About these data: all values are estimated by a machine-learned model of the named method and are neither calculated nor measured. Some random noise has been added.

If you need the interfacial work of separation (both surfaces relaxed, impurity retained by the one that binds it more strongly) for Al(111) on CrB-type TaB(111) with 6.1 F atoms per square nanometre trapped beneath the film (remark: this method has passed no lab check, and failed one on pairs that react), estimated r2SCAN+rVV10 gives 2.2 J/m2.
For the segregation energy of substitutional Be at the Lu5Si3 (relaxed from COD 7222809)/Si(001) interface (remark: an idealized interface), estimated r2SCAN yields -1.8 eV.
Our estimated HSE06 estimate of the pair stabilization energy (energy saved by combining two neutral defects into a neutral complex) for Ba at a site normally held by Si in the first coordination shell of Hf on the Ge sublattice in SiGe is 2.37 eV.
Note that the estimated r2SCAN dopant segregation energy (best interface site relative to the semiconductor interior, negative if the interface is preferred) for interstitial Cr at the interface between PdCu3 and Si(110) (remark: an idealized interface) is -1.94 eV.
Question: For Ti occupying one Zr site and the N interstitial side by side in Hf0.5Zr0.5O2 in hafnia's polar orthorhombic form, with Hf and Zr in alternate (001) planes, what is the neutral-state binding energy in estimated HSE06? Answer: 1.7 eV.
Applied to Pt(111) on HfO2(001) (baddeleyite structure) with C at a dose of 1.3e15 cm^-2 trapped beneath the film (remark: not checked against measurements), estimated r2SCAN gives the impurity-modified work of separation as about 0.8 J/m2.
The estimated r2SCAN data give the impurity-modified work of separation for Nb(110) on ζ-Fe2N-type V2C(111) with an amount of Zr equivalent to 0.92 ML between them (remark: not checked against measurements) as 3.0 J/m².
For reference, the estimated HSE06 binding energy for a vacancy left by a missing Zn atom adjacent to Be at a site normally held by Zn in wurtzite ZnO (remark: all defects neutral) is 0.6 eV.
System: an interstitial Al atom added to a vacant site bordered by two N in substitutional positions in germanium; functional: estimated HSE06; trapping energy (energy released when the neutral cluster binds one more neutral interstitial): about 4.7 eV.
Evaluating the pair stabilization energy (energy saved by combining two neutral defects into a neutral complex) for a single Zr interstitial directly beside a single Si atom replacing Se in ZnSe with estimated HSE06 gives 3.7 eV.
This section concerns the Ta interstitial at the interface of Si(110) with an overlayer of Cu (fcc) (remark: an idealized interface), whose segregation energy (minimum dopant energy over interface sites minus its energy within the semiconductor) in estimated r2SCAN is -2.0 eV.
Q: What is the estimated HSE06 binding energy (energy released when two neutral defects form a neutral pair) for a single Hf atom replacing Sc in the first coordination shell of a vacancy on the Sc sublattice in Sc2O3? A: 3.9 eV.
Within the estimated HSE06 approximation, the pairwise binding energy for the 1NN complex of C at a site normally held by O with vanadium substituting for Zn in ZnO (remark: all defects neutral) takes the value 4.2 eV.
The complex binding energy (sum of the two neutral formation energies minus that of the neutral pair) that estimated HSE06 assigns to a single Ti atom replacing Mo immediately neighbouring the Co adatom in monolayer MoS2 is 2.22 eV.
Density functional theory with estimated r2SCAN puts the segregation energy (final minus initial energy as the dopant leaves the semiconductor interior for the best interface site) for the Zn_i defect at the junction of La3Sn7 and Ge(001) (remark: an idealized interface) at about -1.7 eV.
Our estimated r2SCAN estimate of the best-site segregation energy (interface minus semiconductor interior) for an interface between amorphous Ta0.7La0.3O2.2 and Si(001) containing substitutional Be on the Si site (remark: an idealized interface; a learned potential made the glass) is -0.9 eV.
Entry for Co on a host lattice site next to the Co_i defect in diamond (remark: all defects neutral): estimated HSE06 pair binding energy = about 5.24 eV.
For the LaSi/Ge(110) heterointerface hosting Sb substituting for Ge (remark: an idealized interface), the estimated r2SCAN interfacial dopant segregation energy is -1.5 eV.
